Estimates for ideal, clean interfaces

orthorhombic ZrSi(010) deposited on tetragonal KN$_3$(001); ML-estimated r²SCAN+rVV10 (remark: this method failed a lab check: work of separation); work of separation: 0.8 J/m²
cubic InSb(110) deposited on β-BeO$_2$H$_2$(001); ML-estimated r²SCAN+rVV10; work of separation: 0.3 J/m²